Rough figures, taken from calculations and perturbed at random

Hf0.5Zr0.5O2 in hafnia's polar orthorhombic form, with Hf and Zr in alternate (001) planes, substitutional tungsten on the hafnium sublattice by approximate HSE06 -> transition level above valence band (+1/0) 3.81 eV
hafnon, HfSiO4, Si on Hf's site next to Si on Hf's site by approximate HSE06 -> transition level above valence band (+3/+2) 0.25 eV
monoclinic HfO2, Al on Hf's site next to interstitial F by approximate HSE06 (remark: Al_Hf–F_i(0) can rearrange into a lower defect; Al_Hf–F_i can rearrange into a lower defect) -> transition level above valence band (0/-2) 2.21 eV
B4 ZnO, Cu at a site normally held by Zn paired with Sn occupying one Zn site at nearest-neighbour distance by approximate HSE06 -> transition level above valence band (+2/+1) 1.6 eV